Zr2Ga contact on InP (001) by ML-r2SCAN meta-GGA -> energy per unit interface area -0.79 J m⁻²